Predictions of a model fitted to DFT for possibly hypothetical materials (not simulated directly)

At the ML-r²SCAN+rVV10 with HSE06 band edges level, cubic BaF2(110)/tetragonal Ca4As2O(001) shows a band offset VBM(BaF2) − VBM(Ca4As2O) of -6.31 eV.

According to ML-r²SCAN+U, the CdMgO7P2(201) surface (C2) has a specific surface energy of 0.95 J/m2.

According to an ML model of the study of a defect (r²SCAN, against HSE06's band edges, with one trapped carrier's self-interaction removed), a Li-for-Se substitution in Mg4PoSe3 (P-6m2) (remark: further charges may be stable) has a ΔH_f of the defect at E_F = E_VBM + E_g/2 in its most favorable growth limit of 1.15 eV.

At the ML-r2SCAN level, Ag2AuIn4 (P4/mmm) shows a G of 20.3 GPa.

According to ML-r²SCAN with HSE06's shift, melt-quenched amorphous Te53Se43Ti4 (remark: a learned potential made the glass; this method failed a lab check) has an estimated optical band gap E_g from the Tauc plot of 0.69 eV.

According to ML-r²SCAN and HSE06, H6K2O6Po (R-3) has an electronic dielectric constant of 2.84.

At the ML-r²SCAN, quasi-harmonic to first order level, Ag4Au3Ge (Immm) shows a r²SCAN orientation-averaged coefficient of linear thermal expansion at 300 K of 21.7 ppm/K.

According to ML-r2SCAN, the (001) surface of Cs2Cu2ThPo4 (C2/m) has a VBM depth below vacuum of 1.76 eV.